Surrogate-model predictions

1. Sr(001)/AlF3(01−12): ML-r²SCAN+rVV10 (remark: this method failed a lab check: a work of adhesion's change between two substrates) work of separation 0.82 J/m2
2. LaPt2(100) [Fd-3m] on YZn(100) [Pm-3m]: ML-r²SCAN+rVV10 work of separation 2.93 J/m2
3. I41/amd Mo2N(100) on P-3m1 MgBr2(0001): ML-r²SCAN+rVV10 (remark: this method failed a lab check: work of separation) work of separation 0.38 J/m2
4. P63/mmc Tb(0001) on P-3m1 Co2AlSi2(01-11): ML-r²SCAN+rVV10 work of separation 3.38 J/m2
5. K2Se3(110) [Cmc21] on SnSb2Te4(0001) [R-3m]: ML-r²SCAN+rVV10 work of separation 0.24 J/m2
6. AuSn4(010) [Ccce] on HfW2(111) [Fd-3m]: ML-r²SCAN+rVV10 work of separation 3.67 J/m2
7. TiPtGe(100) [F-43m] on BaSnO3(100) [Pm-3m]: ML-r²SCAN+rVV10 work of separation 2.16 J/m2
8. P63/mmc Ti(10-10) on P-3m1 SrMg2Sb2(10-11): ML-r²SCAN+rVV10 (remark: this method failed a lab check: work of separation) work of separation 1.6 J/m2
9. NbN(10-11) [P-6m2] on LaRu2(100) [Fd-3m]: ML-r²SCAN+rVV10 work of separation 3.53 J/m2
10. NiSi(011) [Pnma] on LaSF(101) [P4/nmm]: ML-r²SCAN+rVV10 (remark: this method failed a lab check: work of separation) work of separation 1.07 J/m2
11. Nb3Au(100) [Pm-3n] on TaNi2(112) [I4/mmm]: ML-r²SCAN+rVV10 work of separation 4.59 J/m2
12. Sc(0001) on HfSiO4(100) (zircon structure): ML-r²SCAN+rVV10 (remark: this method failed a lab check: a work of adhesion's change between two substrates) work of separation 1.84 J/m2